ML-r²SCAN predicts that ordered TiZn0.5Cd0.5F6 (R-3) has a mh of 7.1 m_0.